Approximate values from a learned model (not calculations)

[ML-r2SCAN] Sr3Ge2 in Immm, #71: reflectance (650 nm) = 42 %
[ML-r2SCAN] Zn15Ge4Pt19 in C222, #21: reflectance (650 nm) = 58 %
[ML-r2SCAN] MgNi2Sn8Pd2Pt14 in C2/m: reflectance (650 nm) = 60 %
[ML-r2SCAN] Y4AgPu in P4/mmm, #123: reflectance (650 nm) = 52 %
[ML-r2SCAN] Sc3Pt in P63/mmc: reflectance (650 nm) = 51 %
[ML-r2SCAN] Sc3MgCu2 in P4/mmm, #123: reflectance (650 nm) = 55 %
[ML-r2SCAN] Ni5Ru4Zn in P4/mmm, #123: reflectance (650 nm) = 74 %
[ML-r2SCAN] LaHo3Ni4Sn4 in P-3m1, #164: reflectance (650 nm) = 47 %
[ML-r2SCAN] Ca3Ag2Au in Cmmm, #65: reflectance (650 nm) = 61 %
[ML-r2SCAN] Ca2CuNiPdRh in F-43m, #216: reflectance (650 nm) = 60 %
[ML-r2SCAN] ordered Pt7Ga0.5Al0.5 in P4/mmm, #123: reflectance (650 nm) = 71 %
[ML-r2SCAN] NiRh3Ga2 in P63/mmc, #194: reflectance (650 nm) = 62 %
[ML-r2SCAN] Y3V2Ga4Ir3Pt5 in P-3m1, #164: reflectance (650 nm) = 53 %
[ML-r2SCAN] Y3InS2 in I41/amd: reflectance (650 nm) = 45 %
[ML-r2SCAN] TaNbPt in Fmm2, #42: reflectance (650 nm) = 61 %
[ML-r2SCAN+rVV10] Sr4AuP2 in R-3m: reflectance (650 nm) = 26 %
[ML-r2SCAN] CaTi4S8 in C2/m, #12: reflectance (650 nm) = 32 %
[ML-r2SCAN] Al5MoGa2 in P-4m2, #115: reflectance (650 nm) = 53 %
[ML-r2SCAN] Ti3W2Pt2C4 in R-3m, #166: reflectance (650 nm) = 57 %
[ML-r2SCAN] Zr3Nb9Ga12Ag4Au8 in Amm2, #38: reflectance (650 nm) = 55 %
[ML-r2SCAN] Pd4Zn8In in I-42d, #122: reflectance (650 nm) = 71 %
[ML-r2SCAN+rVV10] Ru2Pd3Sb5 in P21/m: reflectance (650 nm) = 53 %
[ML-r2SCAN] PdMgSi4 in P6/mmm: reflectance (650 nm) = 58 %
[ML-r2SCAN] Sc3Al2Ga4 in C2/m, #12: reflectance (650 nm) = 53 %
[ML-r2SCAN] Co4Ni3AgPd4 in P63/m, #176: reflectance (650 nm) = 68 %
[ML-r2SCAN] Y3Zn2Si3Pt in Amm2: reflectance (650 nm) = 49 %
[ML-r2SCAN] Mn13Fe8Sn7 in P31m: reflectance (650 nm) = 52 %
[ML-r2SCAN] Ca2Al3AgGe4 in P2/c, #13: reflectance (650 nm) = 48 %
[ML-r2SCAN] ZrPd2 in Cmcm: reflectance (650 nm) = 44 %
[ML-r2SCAN] LaPdPt4 in Cmcm: reflectance (650 nm) = 61 %
[ML-r2SCAN] Sc4CoBiS8 in P4/mmm, #123: reflectance (650 nm) = 28 %
[ML-r2SCAN] Pd2Cu2H in Cmce, #64: reflectance (650 nm) = 61 %